Crystal & Space group & Theory & Result \\
\hline
MoS$_2$(0001) [R3m] on top of Te(10$\bar{1}$0) [P3$_1$21] & - & ML-r2SCAN+rVV10 with HSE06 band edges & conduction-band offset (MoS$_2$ minus Te) 0.16 eV \\
La$_2$O$_3$(0001) [P$\bar{3}$m1]/Cu$_2$O(110) [Pn$\bar{3}$m] & - & ML-r2SCAN+rVV10 & interface dipole -0.96 eV \\
Cs$_2$Cd$_2$InGaTe$_6$ & C2, no. 5 & ML-HSE06 & estimated E$_g$^dir 2.06 eV \\
CeNiSb$_2$ & P2$_1$/m, no. 11 & ML-r2SCAN & total density of states (TDOS) at E$_F$ 0.66 per eV per atom \\